At the ML-DFT-r2SCAN level, trigonal Cu2SnSiS4 (P3_121) shows an electronic permittivity of 8.7. According to ML-DFT-r2SCAN, trigonal BeSnN2 (P3m1) has an electronic permittivity of 6.44. According to ML-DFT-r2SCAN, cubic Mn2Cl3F (Im-3) has an electronic permittivity by r2SCAN of 3.26. At the ML-DFT-r2SCAN level, Cu5Sc3Cd2O10 (P21) shows an electronic permittivity by r2SCAN of 5.74. According to ML-DFT-HSE06, monoclinic CsAuCl4 (C2/c) has an electronic permittivity of 3.04. According to ML-DFT-r2SCAN, Zn6Co4Ag5P10O40 (P21/c) has an electronic permittivity of 3.43. According to ML-DFT-HSE06, monoclinic SrY2Te4 (P2/m) has an electronic permittivity of 6.65. At the ML-DFT-r2SCAN level, orthorhombic Rb2NiP2 (Cmcm) shows an electronic permittivity of 6.72.